Machine-learning estimates, not calculations

Within ML-estimated r2SCAN+rVV10, P-62m Yb3Si5(10-11) on Pnma TcP3(100) (remark: this method failed a lab check: work of separation) is found to have an interface separation energy of 1.9 J/m².
Within ML-estimated r2SCAN+rVV10, the orthorhombic Bi2S3(100)/cubic GaP(110) interface is found to have an interface separation energy of 0.5 J/m².
Within ML-estimated r2SCAN+rVV10, the tetragonal Ta2B(001)/tetragonal SrTiN2(001) interface (remark: this method failed a lab check: work of separation) is found to have an interface separation energy of 2.2 J/m².
the rhombohedral LaCuO3(01-12)/cementite-type Cr3C(011) interface was studied in ML-estimated r2SCAN+rVV10, where its interface separation energy equals 6.1 J/m².
Within ML-estimated r2SCAN+rVV10, Fm-3m NiSi2(110) on Pnma Sb2S3(101) (remark: this method failed a lab check: work of separation) is found to have an interface separation energy of 0.5 J/m².
the hexagonal WC(11-20)/orthorhombic V3B4(001) interface was studied in ML-estimated r2SCAN+rVV10, where its interface separation energy equals 5.6 J/m².
Within ML-estimated r2SCAN+rVV10, Cmc21 Ca3Ti2O7(100) on F-43m AlP(100) is found to have an interface separation energy of 1.8 J/m².
Within ML-estimated r2SCAN+rVV10, Fm-3m NdSb(100) on Fm-3m NaBr(100) (remark: this method failed a lab check: work of separation) is found to have an interface separation energy of 0.3 J/m².
Within ML-estimated r2SCAN+rVV10, the fcc Al(111)/orthorhombic Y4C5(010) interface is found to have an interface separation energy of 2.2 J/m².
Within ML-estimated r2SCAN+rVV10, the cubic SrHg(100)/tetragonal BaSrTi2O6(110) [perovskite (100)] interface (remark: this method failed a lab check: work of separation) is found to have an interface separation energy of 2.7 J/m².
Within ML-estimated r2SCAN+rVV10, the interface between Y(0001) and ζ-Fe2N-structured V2C(111) (remark: this method has passed no lab check, and failed one on pairs that react) is found to have a work of interfacial separation per unit area of 3.3 J/m².
Within ML-estimated r2SCAN+rVV10, Ir(001) on Ta-ended Ta2B(001) (CuAl2 structure) (remark: this method has passed no lab check, and failed one on pairs that react) is found to have a work of interfacial separation per unit area of 6.6 J/m².
the orthorhombic V2B3(010)/cubic ZnS(110) interface was studied in ML-estimated r2SCAN+rVV10 (remark: this method failed a lab check: work of separation), where its interface separation energy equals 2 J/m².
the C15 MgCu2(100)/cubic Ir(100) interface was studied in ML-estimated r2SCAN+rVV10, where its interface separation energy equals 4.5 J/m².
Within ML-estimated r2SCAN+rVV10, the cubic CoSi(100)/bcc V(110) interface is found to have an interface separation energy of 4.9 J/m².
Within ML-estimated r2SCAN+rVV10, the L12 VIr3(111)/cubic LaMg2(111) interface is found to have an interface separation energy of 3.5 J/m².
the η′-Cu6Sn5(001)/rhombohedral CdCN2(01-12) interface was studied in ML-estimated r2SCAN+rVV10 (remark: this method failed a lab check: work of separation), where its interface separation energy equals 0.8 J/m².
the hexagonal Ti(0001)/cubic BaNbO3(110) interface was studied in ML-estimated r2SCAN+rVV10, where its interface separation energy equals 3 J/m².
the interface between TiAl(101) and fluorite-structured BaF2(111) was studied in ML-estimated r2SCAN+rVV10 (remark: this method failed a lab check: a work of adhesion's change between two substrates), where its work of interfacial separation per unit area equals 0.7 J/m².
the tetragonal Mo3B2(100)/cubic YSb(100) interface was studied in ML-estimated r2SCAN+rVV10, where its interface separation energy equals 2.8 J/m².
the rhombohedral B13C2(0001)/fcc Rh(111) interface was studied in ML-estimated r2SCAN+rVV10, where its interface separation energy equals 5.2 J/m².
R-3m Bi(0001) on Pnnm FeAs2(010) was studied in ML-estimated r2SCAN+rVV10 (remark: this method failed a lab check: work of separation), where its interface separation energy equals 0.5 J/m².
the kagome CoSn(10-10)/fluorite-type NiSi2(111) interface was studied in ML-estimated r2SCAN+rVV10, where its interface separation energy equals 2.4 J/m².
Within ML-estimated r2SCAN+rVV10, Pm-3m Ti3InN(110) on R-3m PdCoO2(0001) is found to have an interface separation energy of 5.6 J/m².
the cubic InP(111)A/hexagonal MoS2(0001) interface was studied in ML-estimated r2SCAN+rVV10, where its interface separation energy equals 0.3 J/m².
the hexagonal Ta2GaC(0001)/rhombohedral PdCoO2(01-15) interface was studied in ML-estimated r2SCAN+rVV10, where its interface separation energy equals 4.5 J/m².
Within ML-estimated r2SCAN+rVV10, the AuCu3-type TmIn3(111)/hexagonal ZnO(0001)A interface (remark: this method failed a lab check: work of separation) is found to have an interface separation energy of 2.9 J/m².
Within ML-estimated r2SCAN+rVV10, the cubic TiC(100)/rhombohedral LiNbO3(11-20) interface (remark: this method failed a lab check: work of separation) is found to have an interface separation energy of 1.6 J/m².
P63/mmc Zn(0001) on P-3m1 CaZn2As2(0001) was studied in ML-estimated r2SCAN+rVV10 (remark: this method failed a lab check: work of separation), where its interface separation energy equals 0.9 J/m².
Within ML-estimated r2SCAN+rVV10, the hexagonal Tm(0001)/rhombohedral KHoS2(0001) interface (remark: this method failed a lab check: work of separation) is found to have an interface separation energy of 0.5 J/m².
the cubic MgAu(111)/hexagonal CdS(10-10) interface was studied in ML-estimated r2SCAN+rVV10 (remark: this method failed a lab check: work of separation), where its interface separation energy equals 1 J/m².
the monoclinic TaSb2(20-1)/rhombohedral Bi3Se4(0001) interface was studied in ML-estimated r2SCAN+rVV10, where its interface separation energy equals 0.3 J/m².